Task: estimate the ML-r2SCAN+rVV10 with HSE06 band edges result for Co(0001) on a Sc2O3(110) (bixbyite type) substrate.
Answer: n-type Schottky barrier 2.24 eV

Task: estimate the ML-r2SCAN+rVV10 with HSE06 band edges result for Pd(001) on a Bi2O3(−101) (bismite type) substrate.
Answer: n-type Schottky barrier 1.88 eV

Q: What does ML-r2SCAN+rVV10 with HSE06 band edges give for Cd(0001) on Sr2TiO4(001) (K2NiF4 structure)?
A: The n-type Schottky barrier is 0.87 eV.

Task: estimate the ML-r2SCAN+rVV10 with HSE06 band edges result for Cu3Au(111) on PbF2(110) (fluorite structure).
Answer: n-type Schottky barrier 2.53 eV

Q: What does ML-r2SCAN+rVV10 with HSE06 band edges give for Au(001) on a GeO2(101) (rutile structure) substrate?
A: The n-type Schottky barrier is 0.64 eV.

Q: What does ML-r2SCAN+rVV10 with HSE06 band edges give for RuAl(110) on a Ga2O3(010) (β-gallia structure) substrate?
A: The n-type Schottky barrier is 0.81 eV.

Task: estimate the ML-r2SCAN+rVV10 with HSE06 band edges result for CuZn(110) on a LiNbO3(11−20) (lithium niobate type) substrate.
Answer: n-type Schottky barrier 0.75 eV

Q: What does ML-r2SCAN+rVV10 with HSE06 band edges give for Ru(0001) on a TiO2-ended BaTiO3(001) (cubic perovskite type) substrate?
A: The n-type Schottky barrier is 0.16 eV.

Q: What does ML-r2SCAN+rVV10 with HSE06 band edges give for NiAl(110) on a BaF2(110) (fluorite type) substrate?
A: The n-type Schottky barrier is 2.90 eV.

Task: estimate the ML-r2SCAN+rVV10 with HSE06 band edges result for W(110) on V2O5(001) (shcherbinaite structure).
Answer: n-type Schottky barrier 0.37 eV

Task: estimate the ML-r2SCAN+rVV10 with HSE06 band edges result for CuZn(110) on a CaZrO3(001) (orthorhombic perovskite type) substrate.
Answer: n-type Schottky barrier 1.93 eV

Q: What does ML-r2SCAN+rVV10 with HSE06 band edges give for TiN(001) on a HfO2(101) (tetragonal zirconia structure) substrate?
A: The n-type Schottky barrier is 1.64 eV.